Machine-learning estimates, not calculations

wurtzite gallium mononitride, complex formed by an Y substitutional on Ga and a Zn substitutional on Ga
functional: ML-estimated HSE06
binding energy (positive if they attract) (between neutral defects): 0.12 eV

2H-moly disulfide [P63/mmc], complex formed by a Ga substitutional on Mo and a P substitutional on S
functional: ML-HSE06
binding energy (positive if they attract) (between neutral defects): 0.87 eV